Rough figures, taken from calculations and perturbed at random

Calculations on Cu hopping between interstitial positions in fluorite-type CaF$_{2}$ (+1 charge state) with approximate DFT-r2SCAN yield a 3D migration barrier of 0.81 eV.
Calculations on Mo hopping between interstitial positions in wurtzite BeO (+2 charge state, unpaired electrons: 2) with approximate DFT-HSE06 yield a migration energy barrier E$_{m}$ parallel to the (0 0 1) plane of 2.04 eV.
Calculations on Cr migration by the interstitial mechanism in ZnO [P63mc] (wurtzite, charge +3, unpaired electrons: 3) with approximate DFT-r2SCAN yield a migration energy barrier E$_{m}$ parallel to the (0 0 1) plane of 0.89 eV.